Formula & Symmetry & Functional & Long-wavelength refractive index \\
\hline
YGe2SbO8 & I-4m2 & ML-r2SCAN shifted to the HSE06 gap & 1.88 \\